C30H28Cu2N6O12 [R-3m, No. 166] / ML-r2SCAN+rVV10 / mean electron mass: 10 electron masses
Hf4PTe5 [C2/m, No. 12], P and Te on each other's sites, charge: 0 / ML-r2SCAN meta-GGA / energy to exchange two nearby atoms: 1.1 eV